compound  functional  remark  result
In₀.₂₅Ga₀.₇₅As₀.₆₂₅P₀.₃₇₅/Si₀.₇₅Ge₀.₂₅ heterojunction on Pd(110)  ML-HSE06 with spin–orbit coupling  this method failed a lab check  conduction band lineup (Si₀.₇₅Ge₀.₂₅ measured from In₀.₂₅Ga₀.₇₅As₀.₆₂₅P₀.₃₇₅) -0.2 eV
Zn₀.₅₆₂₅Cd₀.₄₃₇₅Se/In₀.₆₂₅Al₀.₃₇₅As₀.₆₂₅P₀.₃₇₅ heterojunction on InP(001)  ML-HSE06 with spin–orbit coupling  this method failed a lab check  conduction band lineup (In₀.₆₂₅Al₀.₃₇₅As₀.₆₂₅P₀.₃₇₅ measured from Zn₀.₅₆₂₅Cd₀.₄₃₇₅Se) 0.3 eV
Ge₀.₈₇₅Sn₀.₁₂₅/In₀.₃₇₅Ga₀.₆₂₅As heterojunction on In₀.₂₅Ga₀.₇₅As(110)  ML-HSE06 with spin–orbit coupling  this method failed a lab check  conduction band lineup (In₀.₃₇₅Ga₀.₆₂₅As measured from Ge₀.₈₇₅Sn₀.₁₂₅) -0.1 eV
In₀.₃₇₅Ga₀.₆₂₅As/Cd₀.₅₆₂₅Mg₀.₄₃₇₅S₀.₅₆₂₅Se₀.₄₃₇₅ heterojunction on InP(001)  ML-HSE06 with spin–orbit coupling  this method failed a lab check  conduction band lineup (Cd₀.₅₆₂₅Mg₀.₄₃₇₅S₀.₅₆₂₅Se₀.₄₃₇₅ measured from In₀.₃₇₅Ga₀.₆₂₅As) 0.4 eV
GaAs₀.₅Sb₀.₅/ZnS₀.₄₃₇₅Se₀.₅₆₂₅ heterojunction on InP(001)  ML-HSE06 with spin–orbit coupling  this method failed a lab check  conduction band lineup (ZnS₀.₄₃₇₅Se₀.₅₆₂₅ measured from GaAs₀.₅Sb₀.₅) 0.1 eV
Al₀.₆₈₇₅Ga₀.₃₁₂₅N/In₀.₁₂₅Al₀.₈₇₅N heterojunction on GaN(0001)  ML-HSE06 with spin–orbit coupling  this method failed a lab check  conduction band lineup (In₀.₁₂₅Al₀.₈₇₅N measured from Al₀.₆₈₇₅Ga₀.₃₁₂₅N) -0.2 eV
CdSe₀.₀₆₂₅Te₀.₉₃₇₅/MgTe heterojunction on CdTe(110)  ML-HSE06 with spin–orbit coupling  this method failed a lab check  conduction band lineup (MgTe measured from CdSe₀.₀₆₂₅Te₀.₉₃₇₅) 1.1 eV
In₀.₅Ga₀.₅As₀.₈₇₅Sb₀.₁₂₅/AlSb heterojunction on GaP₀.₀₆₂₅Sb₀.₉₃₇₅(001)  ML-HSE06 with spin–orbit coupling  this method failed a lab check  conduction band lineup (AlSb measured from In₀.₅Ga₀.₅As₀.₈₇₅Sb₀.₁₂₅) 1.2 eV
GaAs/MgSe heterojunction on GaAs(001)  ML-HSE06 with spin–orbit coupling  this method failed a lab check  conduction band lineup (MgSe measured from GaAs) 0.4 eV
Al₀.₆₂₅Ga₀.₃₇₅Sb/In₀.₀₆₂₅Al₀.₉₃₇₅Sb heterojunction on InP₀.₅₆₂₅Sb₀.₄₃₇₅(001)  ML-HSE06 with spin–orbit coupling  this method failed a lab check  conduction band lineup (In₀.₀₆₂₅Al₀.₉₃₇₅Sb measured from Al₀.₆₂₅Ga₀.₃₇₅Sb) 0.1 eV
CdS₀.₀₆₂₅Se₀.₃₁₂₅Te₀.₆₂₅/MgTe heterojunction on CdTe(110)  ML-HSE06 with spin–orbit coupling  this method failed a lab check  conduction band lineup (MgTe measured from CdS₀.₀₆₂₅Se₀.₃₁₂₅Te₀.₆₂₅) 1.4 eV
AlAs0.875P0.125/In0.25Al0.4375Ga0.3125As0.875P0.125 on GaAs(001)  ML-HSE06 with spin–orbit coupling  this method failed a lab check  conduction band lineup (In₀.₂₅Al₀.₄₃₇₅Ga₀.₃₁₂₅As₀.₈₇₅P₀.₁₂₅ measured from AlAs₀.₈₇₅P₀.₁₂₅) 0.2 eV